Crystal	Theory	Remark	Electron barrier height [eV]
ZrAl3 in contact with H-terminated diamond(110)	ML-r²SCAN with HSE06 band edges	this method failed a lab check	4.88